Estimates for ideal, clean interfaces

[ML-predicted r²SCAN+rVV10] PbFCl-type CaHBr(001) with a tetragonal Cu2S(101) overlayer: W_sep = 0.3 J/m²
[ML-predicted r²SCAN+rVV10] cubic LaH2(111) with an orthorhombic PdSi(101) overlayer: W_sep = 2.1 J/m²
[ML-predicted r²SCAN+rVV10] fcc Pd(100) with a tetragonal FePt(001) overlayer: W_sep = 5.5 J/m²
[ML-predicted r²SCAN+rVV10] Fm-3m NiSi2(111) on I4/mcm CsN3(100) (remark: this method failed a lab check: work of separation): W_sep = 0.6 J/m²
[ML-predicted r²SCAN+rVV10] rhombohedral Sb(01-15) with a cubic ErSb(100) overlayer: W_sep = 0.5 J/m²
[ML-predicted r²SCAN+rVV10] rhombohedral RbLaSe2(10-14) with a B2 TbMg(110) overlayer (remark: this method failed a lab check: work of separation): W_sep = 0.7 J/m²
[ML-predicted r²SCAN+rVV10] trigonal Sb2Te(0001) with a tetragonal Pd4S(001) overlayer: W_sep = 2.2 J/m²
[ML-predicted r²SCAN+rVV10] SnSe(100) [Pnma] with a hexagonal Ni3N(0001) overlayer (remark: this method failed a lab check: work of separation): W_sep = 1.8 J/m²
[ML-predicted r²SCAN+rVV10] hexagonal NbSe2(0001) with a β-W(111) overlayer: W_sep = 2.9 J/m²
[ML-predicted r²SCAN+rVV10] rhombohedral RbTbS2(10-14) with a rutile RuO2(101) overlayer (remark: this method failed a lab check: work of separation): W_sep = 0.9 J/m²
[ML-predicted r²SCAN+rVV10] Hf(0001) on TiO2(110) (rutile structure) (remark: this method failed a lab check: a work of adhesion's change between two substrates): W_sep = 3.2 J/m²
[ML-predicted r²SCAN+rVV10] orthorhombic InS(010) with a β-Ta2N(0001) overlayer (remark: this method failed a lab check: work of separation): W_sep = 3.7 J/m²
[ML-predicted r²SCAN+rVV10] tetragonal CuAu(101) with a CsCl-type TbZn(100) overlayer: W_sep = 3 J/m²
[ML-predicted r²SCAN+rVV10] trigonal SrMg2As2(0001) with a fluorite-type PrH2(111) overlayer (remark: this method failed a lab check: work of separation): W_sep = 0.8 J/m²
[ML-predicted r²SCAN+rVV10] trigonal BaZnO2(10-10) with a cubic LaPb3(111) overlayer (remark: this method failed a lab check: work of separation): W_sep = 1.3 J/m²
[ML-predicted r²SCAN+rVV10] hexagonal BaAgSb(10-10) with a CsCl-type SmRh(100) overlayer (remark: this method failed a lab check: work of separation): W_sep = 1.7 J/m²
[ML-predicted r²SCAN+rVV10] orthorhombic Pd3B(010) with a tetragonal CuAl2(110) overlayer: W_sep = 3.6 J/m²
[ML-predicted r²SCAN+rVV10] orthorhombic Rb2PtS2(011) with a rhombohedral KNdTe2(10-11) overlayer: W_sep = 0.3 J/m²
[ML-predicted r²SCAN+rVV10] NaTl-type LiGa(110) with an orthorhombic HfSi(001) overlayer: W_sep = 1.9 J/m²
[ML-predicted r²SCAN+rVV10] L12 HfIr3(100) with an orthorhombic Hf3AlN(001) overlayer: W_sep = 6 J/m²
[ML-predicted r²SCAN+rVV10] tetragonal AlGaAs2(100) [zincblende (110)] with a lorándite TlAsS2(001) overlayer: W_sep = 0.4 J/m²
[ML-predicted r²SCAN+rVV10] L21 Co2FeAl(110) with a MoSi2-type TaNi2(001) overlayer: W_sep = 4.3 J/m²
[ML-predicted r²SCAN+rVV10] trigonal La2O2S(0001) with a hexagonal Cd(10-10) overlayer (remark: this method failed a lab check: work of separation): W_sep = 0.5 J/m²
[ML-predicted r²SCAN+rVV10] rhombohedral Al6Ge5(10-11) with a MAX-phase Ti2GaN(0001) overlayer (remark: this method failed a lab check: work of separation): W_sep = 3.8 J/m²
[ML-predicted r²SCAN+rVV10] δ-Ni2Si(100) with a monoclinic CoGe(100) overlayer: W_sep = 3.4 J/m²
[ML-predicted r²SCAN+rVV10] hexagonal Zr(0001) with an α-Ga(100) overlayer: W_sep = 3.2 J/m²
[ML-predicted r²SCAN+rVV10] orthorhombic HfSi2(010) with a fcc Al(110) overlayer: W_sep = 2.5 J/m²
[ML-predicted r²SCAN+rVV10] tetragonal Sn(100) with a tetragonal CoPt(101) overlayer: W_sep = 2.6 J/m²
[ML-predicted r²SCAN+rVV10] antiperovskite K3AuO(110) with a hexagonal Ru(10-10) overlayer (remark: this method failed a lab check: work of separation): W_sep = 1.8 J/m²
[ML-predicted r²SCAN+rVV10] cubic LaPd3(100) with a tetragonal Ta2B(211) overlayer: W_sep = 4.2 J/m²
[ML-predicted r²SCAN+rVV10] fcc Au(100) with a fcc Rh(100) overlayer: W_sep = 3.5 J/m²
[ML-predicted r²SCAN+rVV10] Im-3m W(111) on F-43m GaP(110) (remark: this method failed a lab check: work of separation): W_sep = 3 J/m²